Sr3Cr2HfO9 in C2 by ML-r²SCAN+U → κ_L,min 1.7 W/(m K)
CaC in Immm by ML-r2SCAN meta-GGA (remark: probably metallic, and in good metals electrons carry most of the heat) → κ_L,min 0.9 W/(m K)
AgNbP2O8 in P21/m, no. 11 by ML-r2SCAN meta-GGA → κ_L,min 0.81 W/(m K)
CaSrCs3SeS13 in R3m, no. 160 by ML-r²SCAN+rVV10 → κ_L,min 0.39 W/(m K)